{"formula": "CoBTeO6", "sg": "C2/m, No. 12", "xc": "ML-G0W0 with spin-orbit coupling", "estimated band gap [eV]": 2.37}
{"formula": "Hf2Pd", "sg": "I4/mmm", "case": "(001) surface", "xc": "ML-DFT (r2SCAN)", "workfunction [eV]": 4.35}
{"formula": "Mn3YCa3Ba2Sb2O6", "sg": "I4/mmm, No. 139", "xc": "ML-hybrid DFT (HSE06)", "estimated band gap [eV]": 0.82}
{"formula": "Sc2GaN3", "sg": "Cm, No. 8", "case": "evaluated at temperature T = 300 K", "xc": "ML-DFT (r2SCAN)", "isotopically pure κph [W/m·K]": 22.1}
{"formula": "Ca", "sg": "Im-3m, No. 229", "case": "dilute solid solution of germanium", "xc": "ML-DFT (r2SCAN)", "dissolution energy from the elemental solute [eV]": -0.88}
{"formula": "Cd2CaCs2Se2S2", "sg": "P4/mmm, No. 123", "xc": "ML-r2SCAN+rVV10", "mh [mₑ]": 1.15}
{"formula": "a-La0.51Al0.44Y0.05O1.5", "xc": "ML-r2SCAN with HSE06's shift", "remark": "a learned potential made the glass; this method failed a lab check", "estimated optical band gap (Tauc) [eV]": 5.57}
{"formula": "CuTe (001) on top of AlGaN2 (100) [wurtzite (11-20)]", "xc": "ML-r2SCAN+rVV10 with HSE06 band edges", "remark": "this method failed a lab check", "n-type SBH [eV]": 2.73}
{"formula": "AlNi2Th2 (100) surface", "sg": "Cmmm, No. 65", "xc": "ML-RPBE", "Ead of C using RPBE [eV]": 1.82}
{"formula": "ML α-In2Se3 (tetrahedral In down)/PdBi2 interface", "xc": "ML-r2SCAN+rVV10 with HSE06 band edges", "remark": "this method failed a lab check", "n-type SBH [eV]": 0.13}
{"formula": "Nb2CBi2 (11-26) surface", "sg": "R-3m, No. 166", "xc": "ML-r2SCAN+rVV10", "workfunction [eV]": 4.14}
{"formula": "Zn (0001)–Pt2Si (112) interface", "xc": "ML-r2SCAN+rVV10", "remark": "this method failed a lab check", "separation work [J/m²]": 2.08}
{"formula": "ZrZnN2", "sg": "P3m1, No. 156", "xc": "ML-r2SCANh", "ε_inf": 7.30}
{"formula": "amorphous Mg7Te62S31", "xc": "ML-r2SCAN+rVV10", "remark": "a learned potential made the glass", "density [g/cm3]": 4.80}
{"formula": "Ir4Cu3BeSc6", "sg": "P4mm, No. 99", "xc": "ML-DFT (r2SCAN)", "estimated band gap [eV]": 0.00}
{"formula": "Ca2PN3", "sg": "Cmc21, No. 36", "case": "P_Ca", "xc": "ML-r2SCAN with HSE06 band edges", "remark": "further charges may be stable", "(+/0) thermodynamic transition level above the valence band edge [eV]": 2.38}